Estimates from a network trained on simulations for possibly hypothetical materials (not first-principles results):

Sn2CdHgLi4S8 (P21/m) / ML-r2SCAN / r2SCAN gap without the coupling: 2.08 eV
C6H5FN2O2 (Fdd2) / ML-r2SCAN / r2SCAN gap without the coupling: 3.01 eV
S22H28F2O9 (C2) / ML-r2SCAN / r2SCAN gap without the coupling: 2.80 eV
GaSiSe3 (P-31m) / ML-r2SCAN / r2SCAN gap without the coupling: 1.05 eV
Mg2Si2As3P (C2) / ML-r2SCAN / r2SCAN gap without the coupling: 1.51 eV
GaSr3P3 (Cmce) / ML-r2SCAN / r2SCAN gap without the coupling: 1.03 eV
GaHg2SbO6 (R3) / ML-r2SCAN / r2SCAN gap without the coupling: 0.60 eV
LaScV2O8 (P-3m1) / ML-r2SCAN / r2SCAN gap without the coupling: 3.39 eV
Au4InF13 (I-4) / ML-r2SCAN / r2SCAN gap without the coupling: 1.66 eV
Sc3TmO6 (Ia-3) / ML-r2SCAN (remark: 4f levels left out) / r2SCAN gap without the coupling: 4.27 eV
SrBiTiP3O12 (R3c) / ML-r2SCAN / r2SCAN gap without the coupling: 2.33 eV
NaNiHPO4F (Pnma) / ML-r2SCAN / r2SCAN gap without the coupling: 3.55 eV
CdMgLi2Na2H8 (P-1) / ML-r2SCAN / r2SCAN gap without the coupling: 3.71 eV
ScBe2CsF8 (R-3) / ML-r2SCAN / r2SCAN gap without the coupling: 7.00 eV
CeBaAsP (R3m) / ML-r2SCAN / r2SCAN gap without the coupling: 0.78 eV
Co2PdK2O6 (C2/m) / ML-r2SCAN / r2SCAN gap without the coupling: 1.75 eV
Al2In4O9 (P-1) / ML-r2SCAN / r2SCAN gap without the coupling: 2.50 eV
Mg3GeF8 (Cm) / ML-r2SCAN / r2SCAN gap without the coupling: 5.36 eV
AlGaMgSe3S (P1) / ML-r2SCAN / r2SCAN gap without the coupling: 2.99 eV
InYS2 (R-3m) / ML-r2SCAN / r2SCAN gap without the coupling: 1.24 eV
Hg4Sc4K3CsTe12 (P21) / ML-r2SCAN / r2SCAN gap without the coupling: 1.16 eV
LaInAs2 (R3m) / ML-r2SCAN / r2SCAN gap without the coupling: 0.40 eV
ScAl3Se6 (P-31c) / ML-r2SCAN / r2SCAN gap without the coupling: 1.92 eV
YKSiTe4 (P-1) / ML-r2SCAN / r2SCAN gap without the coupling: 1.33 eV
CaSrAs2O7 (P-1) / ML-r2SCAN / r2SCAN gap without the coupling: 4.43 eV
C2H9ClFeN3O3Te (P-1) / ML-r2SCAN / r2SCAN gap without the coupling: 1.68 eV
LiMg4Ga2AgTe8 (I-42m) / ML-r2SCAN / r2SCAN gap without the coupling: 1.92 eV
Sn2Ge3S3 (R-3) / ML-r2SCAN / r2SCAN gap without the coupling: 0.51 eV
TlCs2Br3 (C2/m) / ML-r2SCAN / r2SCAN gap without the coupling: 4.09 eV
Y3Ge5ON9 (Pbcm) / ML-r2SCAN / r2SCAN gap without the coupling: 2.73 eV
SrSe3O9 (P21) / ML-r2SCAN / r2SCAN gap without the coupling: 3.55 eV
La3Rb6Si5IO18 (P21) / ML-r2SCAN / r2SCAN gap without the coupling: 3.54 eV